Estimated by a model fitted to DFT

| Formula | Symmetry | System | Method | Result |
|---|---|---|---|---|
| monoclinic HfO2 | P21/c | Be on Hf's site next to Ta on Hf's site | ML-HSE06 | binding energy (positive if they attract) (Be_Hf(0) + Ta_Hf(+1) → Be_Hf–Ta_Hf(+1)) 0.32 eV |
| zinc-blende GaAs | F-43m | W_Ga substitution beside gallium replacing an arsenic atom | ML-HSE06 | E_B (neutral) 2.37 eV |
| orthorhombic Si2N2O | - | Ge at a site normally held by Si and one In atom in place of a host Si atom side by side | ML-predicted HSE06 | binding energy with the Fermi level at the valence band's top 0.08 eV |
| bulk 2H-MoS2 | - | As_S-O_S complex | ML-HSE06 | binding energy evaluated at the conduction band's bottom 0.05 eV |
| HfZrO4 | Pc | interstitial Cu beside a Ga atom occupying a Hf site, an ordered alloy | ML-HSE06 | energy lowering upon pairing, Ga_Hf(-2) + Cu_i(-1) → Ga_Hf–Cu_i(-3) 0.58 eV |
| HfSiO4 | I41/amd | first-neighbour pair formed by one Re atom in place of a host Si atom and Sr at a site normally held by Hf | ML-predicted HSE06 | binding energy (positive if they attract) (Re_Si(-2) + Sr_Hf(-2) → Re_Si–Sr_Hf(-4)) -1.05 eV |
| rutile GeO2 | P42/mnm | nearest-neighbor pair of Y at a Ge site and Sn in place of one Ge atom | surrogate HSE06 | binding energy of the complex formed via Sn_Ge(0) + Y_Ge(0) → Sn_Ge–Y_Ge(0) 0.03 eV |
| β-Si3N4 | P63/m | Ti on Si's site next to interstitial K | ML-HSE06 | binding energy (positive if they attract) (Ti_Si(-1) + K_i(-1) → Ti_Si–K_i(-2)) 0.58 eV |
| diamond-cubic Ge | - | nearest-neighbour pair of C occupying one Ge site and the Fe interstitial | estimated HSE06 | energy gain upon C_Ge(0) + Fe_i(+1) → C_Ge–Fe_i(+1) 0.1 eV |
| cubic Y2O3 | - | extra, interstitial N atom beside a Ti atom occupying an Y site | estimated HSE06 | binding energy (positive if they attract) (Ti_Y(0) + N_i(-2) → Ti_Y–N_i(-2)) 1.22 eV |
| zircon, ZrSiO4 | - | F on the O site next to Ta substituting for Si | ML-estimated HSE06 | neutral binding energy 1.91 eV |
| 3C-SiC | F-43m | F_Si-Hf_Si pair | surrogate HSE06 | binding energy (attraction positive) for F_Si(0) + Hf_Si(0) → F_Si–Hf_Si(0) 1.18 eV |
| wurtzite AlN | - | Fe on Al's site next to a vacancy of N | ML-predicted HSE06 | binding energy (positive if they attract) (between neutral defects) 2.61 eV |
| alpha-Al2O3 | R-3c | single O vacancy next to an extra Mn atom between lattice sites | surrogate HSE06 | complex binding energy for total charge +3 0.56 eV |
| α-quartz SiO2 | P3221 | As_O-P_O pair | ML-predicted HSE06 | fixed-charge binding energy (q = 0) 2.74 eV |
| wurtzite ZnO | - | La substituting for Zn paired with substitutional Na on the Zn sublattice | estimated HSE06 | neutral complex dissociation energy 3.02 eV |
| bixbyite Sc2O3 | - | sodium on the scandium site paired with a copper interstitial | ML-predicted HSE06 | stabilization energy of the pair in Na_Sc(-2) + Cu_i(+1) → Na_Sc–Cu_i(-1) 0.89 eV |
| cubic In2O3 | - | I on the O site next to a La_In substitution | surrogate HSE06 | binding energy for E_F pinned at mid-gap 0.13 eV |
| wurtzite GaN | P63mc | one O atom in an interstitial position and a vacancy left by a missing Ga atom on neighbouring sites | ML-HSE06 | binding energy (positive if they attract) (v_Ga(+1) + O_i(0) → v_Ga–O_i(+1)) 2.72 eV |
| monoclinic ZrO2 | P21/c | interstitial Cl in the first coordination shell of Sc at a site normally held by Zr | estimated HSE06 | binding energy of the pair in charge state -1 0.34 eV |
| 2H-WS2 | P63/mmc | nearest-neighbour configuration of Ti at a site normally held by W and the Y_W substitutional defect | ML-HSE06 | fixed-charge binding energy (q = 0) 0.59 eV |
| diamond cubic Si | Fd-3m | substitutional Au on the Si site with the Cl interstitial as its nearest neighbour | ML-estimated HSE06 | neutral complex dissociation energy 1.64 eV |
| β-Ga2O3 | C2/m | first-neighbour pair formed by one In atom in place of a host Ga atom and Cu at an interstitial site | estimated HSE06 | reaction energy gain for In_Ga(0) + Cu_i(+1) → In_Ga–Cu_i(+1) 0.04 eV |
| InGaZnO4 | P2/m | substitutional Zr on the Zn sublattice beside Zn at a Ga site, an ordered alloy | ML-estimated HSE06 | binding energy (positive if they attract) (between neutral defects) 3.17 eV |
| zinc-blende GaP | - | nearest-neighbour pair of the As-on-P substitution and Sr occupying one Ga site | ML-HSE06 | binding energy for E_F pinned at the conduction band's bottom -0.09 eV |
| CuAu-I ordered InGaAs2 | P-4m2 | Y substituting for Ga as a nearest neighbour of an empty Ga lattice site, an ordered alloy | estimated HSE06 | binding energy of the -1 complex 0.32 eV |
| cubic BAs | F-43m | Cd_B-V_B complex | ML-estimated HSE06 | binding energy (positive if they attract) (Fermi level at the valence band's top) 1.48 eV |